## CsNaTe (P4/nmm, #129), Sr-for-Cs substitution
ML-hybrid DFT (HSE06) results
remark: further charges may be stable
E(0/+) - E_VBM: 2.88 eV

## amorphous Si55Al26Ni19 oxynitride with 50% N
ML-r2SCAN+rVV10 results
remark: a learned potential made the glass
mass density ρm: 3.22 g/cm^3

## TaNi₃ contact to InAs(001)
ML-r2SCAN with HSE06 band edges results
remark: this method failed a lab check
electron barrier height: -0.31 eV

## BeMgSi₄ (P2₁2₁2₁, #19)
ML-r2SCANh results
ΔEf: 0.07 eV per atom